Estimated by a model fitted to DFT

bixbyite In2O3 [Ia-3], nickel in an interstitial position next to a lanthanum dopant on an indium site
functional: ML-predicted HSE06 hybrid DFT
remark: shallow levels aren't counted
double donor level (+2/+1) below E_c: 0.5 eV

tetragonal rutile SnO2, niobium dopant on a tin site next to a lanthanum dopant on a tin site
functional: surrogate HSE06 hybrid DFT
remark: shallow levels aren't counted
donor level (+1/0) above E_v: 0.44 eV

SiGe [F-43m], migration of the palladium interstitial, ordered zinc-blende, 2+ charge state
functional: ML-predicted r2SCAN meta-GGA
migration barrier: 0.57 eV

monoclinic HfO2 [P21/c], interstitial H next to interstitial vanadium (V, which isn't a vacancy)
functional: surrogate HSE06 hybrid DFT
complex binding energy (isolated defects minus complex) for Fermi level at the host's own trapped hole's level: -0.48 eV

corundum (Al2O3), fluorine dopant on an oxygen site next to a beryllium dopant on an aluminum site
functional: surrogate HSE06 hybrid DFT
complex binding energy (isolated defects minus complex) for Be_{Al}^{-1} + F_{O}^{-1} -> (Be_{Al}-F_{O})^{-2}: 0.14 eV

4H-SiC [P6_3mc], copper in an interstitial position next to a germanium dopant on a silicon site
functional: estimated HSE06 hybrid DFT
remark: shallow levels aren't counted
transition level (+1/−1) above E_v: 2.7 eV

TiO2 [P4_2/mnm], migration of the iron interstitial, rutile, 3+ charge state
functional: estimated HSE06 hybrid DFT
migration barrier: 1.28 eV

Cu2O [Pn-3m], Pt migration by the interstitial mechanism, cuprite, charge 0
functional: ML-predicted r2SCAN meta-GGA
migration barrier: 0.83 eV

InGaZnO4 [P2/m], Br on O's site next to Y on In's site, an ordered alloy
functional: ML-HSE06 hybrid DFT
complex binding energy (isolated defects minus complex) for Br_{O}^{+2} + Y_{In}^{0} -> (Br_{O}-Y_{In})^{+2}: 0.13 eV

diamond (C), copper in an interstitial position next to nitrogen at a substitutional site
functional: surrogate HSE06 hybrid DFT
remark: shallow levels aren't counted
acceptor level (0/−1) above E_v: 5.1 eV

low quartz (SiO2), yttrium dopant on a silicon site next to a germanium dopant on a silicon site
functional: surrogate HSE06 hybrid DFT
complex binding energy (isolated defects minus complex) for Ge_{Si}^{0} + Y_{Si}^{-1} -> (Ge_{Si}-Y_{Si})^{-1}: 0.01 eV

wurtzite GaN [P63mc], Hf on Ga's site next to interstitial Co
functional: surrogate HSE06 hybrid DFT
complex binding energy (isolated defects minus complex) for Hf_{Ga}^{+1} + Co_{i}^{+2} -> (Hf_{Ga}-Co_{i})^{+3}: -0.93 eV